Ba8IrPt2 in Cm by ML-r²SCAN → crystal binding energy relative to isolated atoms 3.61 eV per atom
Ba2La3Nb2P3O19 in P-1 by ML-r²SCAN → crystal binding energy relative to isolated atoms 6.42 eV per atom
cubic CaMg3Ga2Ta2O12 in Pn-3 by ML-r²SCAN → crystal binding energy relative to isolated atoms 6.01 eV per atom
orthorhombic RbLiN2 in Pmmm by ML-r²SCAN → crystal binding energy relative to isolated atoms 3.21 eV per atom